Estimates, from a fitted model

Columns: ML-estimated Debye characteristic temperature [kelvin]; ML-estimated coefficient of thermal conductivity [W/m·K]; ML-estimated highest phonon frequency [cm⁻¹]; ML-estimated Young's modulus [gigapascals]
Al<sub>6</sub>C<sub>12</sub>Ca<sub>3</sub>Gd<sub>2</sub>Pt<sub>9</sub>: 312 7.5 1077 150
BaP2Ru2: 322 18.8 412 140
Pd3Si2Te6: 159 7.1 438 40
Ba<sub>0.75</sub>Ca<sub>0.25</sub>PdO<sub>3</sub>: 327 2.55 626 110
BaSSi<sub>3</sub>: 351 2.19 478 90
InNi<sub>2</sub>Y: 288 24.4 225 120
Mg0.1Pd0.9Te2: 213 14.6 209 71
Lu<sub>2</sub>RhSn: 216 18.6 187 100
B<sub>39</sub>C<sub>4</sub>Co<sub>5</sub>Er<sub>2</sub>: 885 25.0 1223 390
LaAs2Au2: 207 9.9 190 90
BaSZr: 237 4.76 273 76
MgSr<sub>3</sub>: 167 23.7 151 18
Sr2CuTe0.83W0.17O6: 395 2.54 778 140
V<sub>0.6</sub>Ti<sub>0.4</sub>F<sub>1.5</sub>: 404 3.37 516 90
LiNiF3: 522 4.29 559 110
CaNb<sub>2</sub>O<sub>11</sub>V<sub>2</sub>: 440 2.23 983 100
B<sub>3</sub>C: 1446 97 1540 440
BeCo<sub>2</sub>: 545 52 503 230
PPtTa: 300 7.0 417 230
O<sub>2</sub>Sc<sub>3</sub>Sr<sub>2</sub>V<sub>2</sub>: 330 3.19 430 100
CoNbS<sub>2</sub>: 364 4.47 422 140
Ag<sub>2</sub>CeNi<sub>2</sub>O<sub>9</sub>Sm<sub>2</sub>: 336 1.68 635 130
Cr<sub>2.15</sub>Ir<sub>5</sub>B<sub>1.9</sub>O<sub>0.1</sub>: 339 7.9 522 320
Mn0.89Co0.11NiGe: 376 7.7 308 160
Cu<sub>2</sub>MnO<sub>2</sub>P<sub>2</sub>Sr<sub>2</sub>: 299 2.29 497 120
Ag<sub>2</sub>As<sub>2</sub>K: 209 19.9 223 54
CaPb [Cmcm]: 168 23.0 155 43
phosphorus monoxide: 298 7.7 1018 27
FePt<sub>2</sub>Te<sub>2</sub>: 182 9.4 228 74
MnNi<sub>2</sub>Se<sub>4</sub>Sn: 229 1.98 247 69
KIn9Fe2: 203 5.8 219 69
OPRuSr: 334 5.9 637 130